Machine-learning estimates (not first-principles results):

With ML-r2SCAN, we obtain for Y4Be6Ni3GeB3 (space group Pmmm) a slope of ln(magnetic moment) vs. ln(volume) of 2.19.
With ML-r2SCAN, we obtain for V2Ni3Zn (space group P4/mmm) a slope of ln(magnetic moment) vs. ln(volume) of 4.15.
With ML-r2SCAN, we obtain for hafnium iron antimonide (HfFeSb5) (space group P-42m, tetragonal) a slope of ln(magnetic moment) vs. ln(volume) of 2.66.
With ML-r2SCAN, we obtain for Cu2Ti4Sc5As2Se9 (space group Cm, monoclinic) a slope of ln(magnetic moment) vs. ln(volume) of 1.66.
Calculations on V4SnAl intermetallic (space group P4/mmm, tetragonal) with ML-r2SCAN yield a slope of ln(magnetic moment) vs. ln(volume) of 4.65.
Calculations on V2Ge3Ag (space group P4/mmm, tetragonal) with ML-r2SCAN yield a slope of ln(magnetic moment) vs. ln(volume) of 4.57.
Calculations on Hf3NiMoAs4P2 (space group P63mc) with ML-r2SCAN yield a slope of ln(magnetic moment) vs. ln(volume) of 3.98.
Calculations on Ba6MgCu intermetallic (space group I4/mmm, tetragonal) with ML-r2SCAN yield a slope of ln(magnetic moment) vs. ln(volume) of 0.32.
With ML-r2SCAN, we obtain for copper cobalt arsenide (CuCo2As2) (space group I4/mmm, tetragonal) a slope of ln(magnetic moment) vs. ln(volume) of 4.19.
With ML-r2SCAN, we obtain for Co8La3Si2Ge3 (space group C2/m, monoclinic) a slope of ln(magnetic moment) vs. ln(volume) of 2.07.
With ML-r2SCAN, we obtain for holmium iridium germanide (Ho2IrGe) (space group Amm2, orthorhombic) (remark: 4f moments left out) a slope of ln(magnetic moment) vs. ln(volume) of 1.07.
With ML-r2SCAN, we obtain for MnNi51Pd14 (space group I4/mmm) a slope of ln(magnetic moment) vs. ln(volume) of 0.69.
Calculations on calcium zinc manganese fluoride (CaZn2MnF8) (space group I-4, tetragonal) with ML-r²SCAN+U yield a slope of ln(magnetic moment) vs. ln(volume) of 0.00.
With ML-r2SCAN, we obtain for AlCo5Ga6 intermetallic (space group Immm, orthorhombic) a slope of ln(magnetic moment) vs. ln(volume) of 2.57.
Calculations on Pb9RhCo3Al3Sr8 (space group R-3m, rhombohedral) with ML-r2SCAN yield a slope of ln(magnetic moment) vs. ln(volume) of 0.97.
Calculations on YCu5 intermetallic (space group P6/mmm, hexagonal) with ML-r2SCAN yield a slope of ln(magnetic moment) vs. ln(volume) of 0.60.
Calculations on MnRh3 (space group I4/mmm) with ML-r2SCAN yield a slope of ln(magnetic moment) vs. ln(volume) of 0.82.
With ML-r2SCAN, we obtain for CaCoIr2Al4 intermetallic (space group R-3m, rhombohedral) a slope of ln(magnetic moment) vs. ln(volume) of 2.89.
Calculations on RuI2Br (space group P3m1) with ML-r²SCAN+rVV10 yield a slope of ln(magnetic moment) vs. ln(volume) of 0.31.
With ML-r2SCAN, we obtain for Ir2FeCo4Sn intermetallic (space group P4/mmm, tetragonal) a slope of ln(magnetic moment) vs. ln(volume) of 0.55.
Calculations on VMg2As2HO7F3 (space group P321, trigonal) with ML-r²SCAN+U yield a slope of ln(magnetic moment) vs. ln(volume) of 0.06.
With ML-r2SCAN, we obtain for CaMnGeP2 (space group I-4m2) a slope of ln(magnetic moment) vs. ln(volume) of 0.92.
With ML-r2SCAN, we obtain for Cr2CoPdPt4 intermetallic (space group P4mm, tetragonal) a slope of ln(magnetic moment) vs. ln(volume) of 0.87.
Calculations on scandium iridium arsenide (Sc6IrAs2) (space group P-62m, hexagonal) with ML-r2SCAN yield a slope of ln(magnetic moment) vs. ln(volume) of 0.25.
With ML-r²SCAN+U+rVV10, we obtain for strontium yttrium iron fluoride (SrYFe2F11) (space group P2/c, monoclinic) a slope of ln(magnetic moment) vs. ln(volume) of 0.00.
Calculations on titanium cadmium nickel sulfide (Ti7CdNi5S2) (space group P21/m, monoclinic) with ML-r2SCAN yield a slope of ln(magnetic moment) vs. ln(volume) of 3.49.
Calculations on lutetium iron cobalt silicide (LuFe3CoSi3) (space group P3m1, trigonal) with ML-r2SCAN yield a slope of ln(magnetic moment) vs. ln(volume) of 1.84.
Calculations on Y2Al6Fe6Si3 (space group P63/mmc) with ML-r2SCAN yield a slope of ln(magnetic moment) vs. ln(volume) of 1.70.
With ML-r2SCAN, we obtain for Mg6CuIn intermetallic (space group I4/mmm, tetragonal) a slope of ln(magnetic moment) vs. ln(volume) of 1.11.
With ML-r2SCAN, we obtain for CrW (space group P21/m) a slope of ln(magnetic moment) vs. ln(volume) of 9.33.
With ML-r²SCAN+U, we obtain for SrFe2Nb2P6O24 (space group R3, rhombohedral) a slope of ln(magnetic moment) vs. ln(volume) of -0.03.
Calculations on Cr2MnSeS3 (space group P-1, triclinic) with ML-r2SCAN yield a slope of ln(magnetic moment) vs. ln(volume) of 0.29.